Approximate values from a learned model for possibly hypothetical materials:

With ML-r²SCAN+rVV10, we obtain for non-crystalline 80.2La$_{2}$O$_{3}$–19.8HfO$_{2}$ (mol%) (remark: a learned potential made the glass) an E of 82 GPa. With ML-HSE06 + spin-orbit coupling, we obtain for the junction between Ge$_{0.90625}$Si$_{0.09375}$ and In$_{0.0625}$Al$_{0.125}$Ga$_{0.8125}$P$_{0.875}$Sb$_{0.125}$ on a (001) Ge substrate (remark: this method failed a lab check) an E$_{c}$(second layer) - E$_{c}$(first layer) of 0.07 eV. Calculations on the a-HfSiO$_{4}$–crystalline Cu$_{3}$Mg interface with ML-r²SCAN (remark: a learned potential made the glass; this method failed a lab check) yield a Φ$_{m}$,eff of 4.06 eV. With an ML model of the study of a defect (r²SCAN, against HSE06's band edges), we obtain for interstitial Ir in zinc metastannate (ZnSnO$_{3}$) in R3c (remark: further charges may be stable) a defect formation energy for a midgap Fermi level, minimized over the allowed atomic chemical potentials of 1.76 eV. Calculations on non-crystalline Si$_{0.45}$B$_{0.38}$Al$_{0.17}$O$_{0.69}$N$_{0.69}$ with ML-r²SCAN+rVV10 (remark: a learned potential made the glass) yield an energy of formation ΔE$_{f}$ of -1.86 eV per atom. With ML-r²SCAN+rVV10, we obtain for non-crystalline Ge$_{38}$Sb$_{29}$Te$_{26}$Si$_{7}$ (remark: a learned potential made the glass) an E of 36.9 GPa. Calculations on LaAl$_{4}$Pd$_{5}$ in P4/mmm with ML-r²SCAN yield a formation energy from the elements of -0.87 eV per atom. Calculations on non-crystalline Si$_{0.38}$Mg$_{0.36}$Y$_{0.18}$Sc$_{0.08}$O$_{0.936}$N$_{0.382}$ with ML-HSE06 (remark: a learned potential made the glass) yield a predicted bandgap energy with band tails included of 4.17 eV. With ML-r²SCAN+rVV10, quasi-harmonic to first order, we obtain for Ba$_{3}$CrIn$_{31}$SnP$_{35}$ in P$\bar{1}$ an α$_{V}$/3 at 300 K (r2SCAN) of 6.7 10⁻⁶/K. With ML-r²SCAN+rVV10, we obtain for Sn3Ir2O3 in R-3 a bulk modulus B$_{0}$ of 133 GPa. With ML-r²SCAN, we obtain for YCo$_{3}$Ni$_{2}$ in P6/mmm a plasma energy of 4.31 eV. With ML-r²SCAN+rVV10, we obtain for the (10$\bar{1}$1) surface of SrBe$_{3}$SiP$_{4}$ in P$\bar{6}$2m (from the bulk band edges) an E$_{vac}$ − E$_{VBM}$ of 4.29 eV. With ML-HSE06, we obtain for Ba4La2Si2Sb4O21 in Immm a predicted VBM–CBM gap of 3.97 eV. With ML-r²SCAN+U, we obtain for copper cobaltite (CuCo$_{2}$O$_{4}$) in P2$_{1}$/c a bulk modulus B$_{0}$ of 209 GPa. Calculations on SrMgAlZn$_{4}$ in R$\bar{3}$m with ML-r²SCAN yield a formation energy from the elements of -0.18 eV per atom. With ML-HSE06 + spin-orbit coupling, we obtain for the junction between Ga$_{0.875}$Al$_{0.125}$As and Al$_{0.9375}$In$_{0.0625}$As on a (001) GaAs substrate (remark: this method failed a lab check) an E$_{c}$(second layer) - E$_{c}$(first layer) of 0.04 eV. With ML-r²SCAN+rVV10, we obtain for non-crystalline Sc$_{0.55}$Si$_{0.45}$O$_{1.32}$N$_{0.27}$ (remark: a learned potential made the glass) an E of 117 GPa. With ML-r²SCAN, we obtain for ThPtAl$_{3}$ in I4mm a shear modulus of elasticity of 60 GPa. With an ML model of a dielectric-dependent hybrid + spin-orbit coupling, we obtain for the junction between β-Al$_{0.5}$In$_{0.25}$Ga$_{1.25}$O$_{3}$ and β-In$_{0.5}$Al$_{0.5}$GaO$_{3}$ on a (010) β-Al$_{0.5}$Ga$_{1.5}$O$_{3}$ substrate (remark: this method failed a lab check) an E$_{c}$(second layer) - E$_{c}$(first layer) of -0.37 eV. Calculations on In0.25Ga0.75P/Si0.9375Sn0.0625 on Ge(001) with ML-HSE06 + spin-orbit coupling (remark: this method failed a lab check) yield an E$_{v}$(first layer) - E$_{v}$(second layer) of -0.32 eV. Calculations on the (010) surface of SrSbF$_{5}$ in Pbcm (from the bulk band edges) with ML-HSE06 yield an E$_{vac}$ − E$_{VBM}$ of 7.92 eV. Calculations on Dy$_{8}$Si$_{9}$B$_{3}$Rh$_{8}$W$_{4}$ in Cmcm with ML-r²SCAN yield a bulk modulus B$_{0}$ of 163 GPa. Calculations on Ca$_{4}$Au$_{3}$Ni in Pmm2 with ML-r²SCAN yield a plasma energy of 3.96 eV. With ML-r²SCAN+rVV10, we obtain for Ca$_{2}$Ge (100) [Pnma] covered by NaI (100) [Fm$\bar{3}$m] (remark: this method failed a lab check) a work per unit area to separate the interface into two free surfaces of 0.49 J/m^2. With ML-r²SCAN, we obtain for the (110) surface of TaVRuGa in F$\bar{4}$3m a ΔE_H* (r2SCAN) of -0.89 eV. With ML-r²SCAN+D3, we obtain for non-crystalline As$_{12}$Ge$_{26}$Ga$_{16}$S$_{46}$ (remark: a learned potential made the glass) a per-atom formation energy of -0.30 eV per atom. With ML-r²SCAN+rVV10 with HSE06 band edges, we obtain for Sr$_{2}$GeSe$_{4}$ (100) [Ama2] contacted by TiB$_{2}$ (10$\bar{1}$2) [P6/mmm] (remark: this method failed a lab check) an electron injection barrier of 0.56 eV. With ML-r²SCAN, we obtain for Ra$_{2}$WO$_{5}$ in Pnma a bulk modulus B$_{0}$ of 86 GPa. With ML-r²SCAN+rVV10 with HSE06 band edges, we obtain for FeAlS$_{2}$ (110) [I$\bar{4}$2d]/YPtSb (110) [F$\bar{4}$3m], coincidence cell 2 an E$_{v}$(film) - E$_{v}$(substrate) of -1.44 eV. Calculations on the junction between KNb$_{0.5}$Ta$_{0.5}$O$_{3}$ and CaTi$_{0.5}$Zr$_{0.5}$O$_{3}$ on a (001) AgTaO$_{3}$ substrate with an ML model of a dielectric-dependent hybrid + spin-orbit coupling (remark: this method failed a lab check) yield an E$_{c}$(second layer) - E$_{c}$(first layer) of 1.35 eV. With ML-r²SCAN+rVV10, we obtain for P63/mmc NbSe2(0001) on P63mc CdS(11-20) (remark: this method failed a lab check) a work per unit area to separate the interface into two free surfaces of 0.29 J/m^2. Calculations on the junction between Sr$_{0.5}$Ca$_{0.5}$Zr$_{0.5}$Ti$_{0.5}$O$_{3}$ and La$_{0.5}$Bi$_{0.5}$In$_{0.5}$Y$_{0.5}$O$_{3}$ on a (001) Ba$_{0.5}$Pb$_{0.5}$HfO$_{3}$ substrate with an ML model of a dielectric-dependent hybrid + spin-orbit coupling (remark: this method failed a lab check) yield an E$_{c}$(second layer) - E$_{c}$(first layer) of 0.54 eV.